# Output of a DFT surrogate for materials that may not exist (not calculations)

At the ML-DFT-HSE06 level, a Ru vacancy defect in P1 Ru1 Se1 (space group No. 14) (remark: further charges may be stable) shows an acceptor ionization energy (0/-) of 0.55 eV.

According to ML-r2SCAN with HSE06 band edges, a substitutional N impurity at the O site in Ag2 O7 W2 (space group No. 2) (remark: further charges may be stable) has an acceptor ionization energy (0/-) of 0.86 eV.

At the ML-DD-RSH-CAM level, a substitutional N impurity at the O site in Ag1 Al1 O2 (space group No. 194) (remark: further charges may be stable) shows an acceptor ionization energy (0/-) of 1.69 eV.

At the ML-DD-RSH-CAM level, a substitutional P impurity at the Si site in La1 O6 Si1 Ta1 (space group No. 14) (remark: further charges may be stable) shows an acceptor ionization energy (0/-) of 6.52 eV.